Approximate values from a learned model (not simulated directly):

At the ML-DFT (r2SCAN) level, amorphous Hf58Ti28Ta14 oxide (remark: a learned potential made the glass) shows a static k value of 21.4.

According to ML-DFT (r2SCAN), Nb42Ge8Se50 glass (remark: a learned potential made the glass) has a static k value of 17.5.

According to ML-DFT (r2SCAN), Si0.65Al0.35O0.99N0.557 glass (remark: a learned potential made the glass) has a static k value of 7.02.

According to ML-DFT (r2SCAN), amorphous Mg67Si26Ca7 oxynitride with 24% N (remark: a learned potential made the glass) has a static k value of 9.9.

According to ML-DFT (r2SCAN), Si0.84Zn0.16O0.882N0.639 glass (remark: a learned potential made the glass) has a static k value of 6.83.

At the ML-DFT (r2SCAN) level, 60.5SnO2·16.7Ga2O3·16ZnO·6.8In2O3 glass (remark: a learned potential made the glass) shows a static k value of 14.1.

According to ML-DFT (r2SCAN), 75.3SnO2·17.6Ta2O5·7.1WO3 glass (remark: a learned potential made the glass) has a static k value of 15.5.

According to ML-DFT (r2SCAN), 63SiO2·19HfO2·18GeO2 glass (remark: a learned potential made the glass) has a static k value of 5.65.